orthorhombic SnCa<sub>2</sub> (001), from the bulk band edges
functional: ML-r²SCAN
valence band maximum below the vacuum level: 2.70 eV

Mg<sub>2</sub>O<sub>2</sub> (10-11) [P-62m], from the bulk band edges
functional: ML-r²SCAN
valence band maximum below the vacuum level: 5.45 eV